Rough figures, taken from calculations and perturbed at random

[approximate HSE06] InGaAs2 in P-4m2, Mg migration by the interstitial mechanism, ordered zinc-blende, charge +2: migration barrier within the (0 0 1) plane = 0.95 eV
[approximate HSE06] 4H-CSi, migration of the Be interstitial, doubly positive: migration barrier within the (0 0 1) plane = 1.68 eV
[approximate HSE06] zinc-blende InP, migration of the Ti interstitial, doubly positive, unpaired electrons: 2: three-dimensional migration energy = 1.03 eV
[approximate r²SCAN] rutile O2Ti, migration of the As interstitial, net charge +5 (remark: The test that the top is a first-order saddle didn't settle): ΔE_m ([0 0 1] direction) = 0.63 eV